Estimates, from a fitted model

Columns: ML-estimated atomic volume [Å³/atom]; ML-estimated thermal expansion coefficient α [10⁻⁶/K]; ML-estimated modulus of compression [GPa]
ErBa₂AsCl₂O₁₃, 14.78 23.0 51
Zr3CoO, 16.18 9.2 156
MgNa₃C₂BrS₆, 22.5 26.4 21.3
BH3C3O3, 10.38 31.8 11.5
ZnPr₂CdS₅, 22.2 12.8 67
TeBr₅, 35.6 38.6 8.5
Pr₂Rb₃Br₉, 35.4 33.4 15.4
HgCsCO₃F, 16.84 20.4 46.2